Estimates for ideal, clean interfaces

BaMg₂As₂(0001) with a Pt₂Si₃(0001) overlayer; ML-predicted r²SCAN+rVV10 (remark: this method failed a lab check: work of separation); work of separation per unit area 1.53 J m-2
iron(110) on top of B-terminated magnesium diboride (10−14) (aluminium diboride type); ML-predicted r²SCAN+rVV10 (remark: this method has passed no lab check, and failed one on pairs that react); interface separation energy 3.24 J m-2
hafnium digermanide (010) with a BaNb₇O₉(001) overlayer; ML-predicted r²SCAN+rVV10; work of separation per unit area 1.6 J m-2
lanthanum fluorosulfide (001) with a palladium diselenide (001) overlayer; ML-predicted r²SCAN+rVV10; work of separation per unit area 0.56 J m-2